Estimates for ideal, clean interfaces

{"formula": "Pm-3m ScPt3(111) on P63/mmc Ti(10-11)", "xc": "ML-predicted r2SCAN+rVV10", "W_sep [J/m^2]": 4.83}
{"formula": "Cu(110) [Fm-3m]/Ti₃AlC(100) [Pm-3m] junction", "xc": "ML-predicted r2SCAN+rVV10", "W_sep [J/m^2]": 3.23}
{"formula": "P42/mnm MgF2(100) on Fm-3m BaSe(100)", "xc": "ML-predicted r2SCAN+rVV10", "W_sep [J/m^2]": 0.56}
{"formula": "LaSeF(10-10) [P6₃/mmc]/RbI(100) [Fm-3m] junction", "xc": "ML-predicted r2SCAN+rVV10", "W_sep [J/m^2]": 0.22}
{"formula": "F-43m GaP(100) on P41212 MgAs4(100)", "xc": "ML-predicted r2SCAN+rVV10", "W_sep [J/m^2]": 1.16}
{"formula": "CaAg(001) [Cmcm]/Si₃Ge(112) [P-4m2] [diamond structure (110)] junction", "xc": "ML-predicted r2SCAN+rVV10", "remark": "this method failed a lab check: work of separation", "W_sep [J/m^2]": 2.2}
{"formula": "P-6m2 LiPd(10-11) on Fm-3m GeTe(111)", "xc": "ML-predicted r2SCAN+rVV10", "remark": "this method failed a lab check: work of separation", "W_sep [J/m^2]": 1.75}
{"formula": "Pd₇Se₄(010) [P2₁2₁2]/CaIn₂P₂(0001) [P6₃/mmc] junction", "xc": "ML-predicted r2SCAN+rVV10", "remark": "this method failed a lab check: work of separation", "W_sep [J/m^2]": 2.2}
{"formula": "AlNbO₄(001) [C2/m]/PbF₂(111) [Fm-3m] junction", "xc": "ML-predicted r2SCAN+rVV10", "W_sep [J/m^2]": 0.76}
{"formula": "SrPd₂(100) [Fd-3m]/CaGa₂As₂(10-14) [R-3m] junction", "xc": "ML-predicted r2SCAN+rVV10", "remark": "this method failed a lab check: work of separation", "W_sep [J/m^2]": 1.56}
{"formula": "NiAl(110) [Pm-3m]/RbSmS₂(11-20) [R-3m] junction", "xc": "ML-predicted r2SCAN+rVV10", "remark": "this method failed a lab check: work of separation", "W_sep [J/m^2]": 0.98}
{"formula": "Pa(110) [I4/mmm]/KCuO₂(110) [Cmcm] junction", "xc": "ML-predicted r2SCAN+rVV10", "remark": "this method failed a lab check: work of separation", "W_sep [J/m^2]": 7.29}